# Surrogate-model predictions for known or invented materials

RbNa₂CrO₄ in Pmna
functional: ML-r²SCAN
VB1–VB2 splitting in the spin channel of the VBM: 0.00 eV